Predictions of a model fitted to DFT

Pd(100) contact to 1L ZrNCl
functional: ML-r2SCAN+rVV10
work of separation without relaxation: 0.6 J/m^2

CsHgAl₂SbTe₃ in C222₁, No. 20
functional: ML-HSE06+D3
estimated electronic band gap: 1.6 eV

bcc niobium, Rh as a dilute alloying solute
functional: ML-r²SCAN
solution enthalpy referenced to the pure solute element: -1.4 eV

junction between La₀.₅Y₀.₅Ga₀.₂₅Sc₀.₇₅O₃ and Ba₀.₅Sr₀.₅Zr₀.₅Sn₀.₅O₃ grown on KNbO₃(001)
functional: an ML model of a dielectric-dependent hybrid+SOC
remark: this method failed a lab check
valence band step from Ba₀.₅Sr₀.₅Zr₀.₅Sn₀.₅O₃ to La₀.₅Y₀.₅Ga₀.₂₅Sc₀.₇₅O₃: 0.6 eV

Hg₃BeTe₄ in I4̄2m, No. 121
functional: ML-r2SCAN+rVV10
effective mass (holes): 0.5 m_e

Hg0.3125Zn0.6875S/Si0.90625Sn0.09375 on Si(001)
functional: ML-HSE06+SOC
remark: this method failed a lab check
valence band step from Si₀.₉₀₆₂₅Sn₀.₀₉₃₇₅ to Hg₀.₃₁₂₅Zn₀.₆₈₇₅S: -1.2 eV

Co₄Ni₂Rh₃ in C2/m, No. 12
functional: ML-r²SCAN
estimated electronic band gap: 0.0 eV

Ba₂SrTeO₆ in C2/m, No. 12
functional: ML-r²SCAN
electronic dielectric constant: 3.6

Ag(110)/BaAgP(112̄0)
functional: ML-r2SCAN+rVV10 with HSE06 band edges
remark: this method failed a lab check
n-SBH: 0.4 eV

scandium antimonide in P6₃/mmc, No. 194
functional: ML-r2SCAN+rVV10
E_f: -1.1 eV atom⁻¹

GaSn2As5O16 in C2
functional: ML-r²SCAN
electron band mass: 1.5 m_e

ordered Na₃Hf₀.₅Zr₀.₅AlO₅ in C2/c, No. 15
functional: ML-r²SCAN
bulk modulus: 100 GPa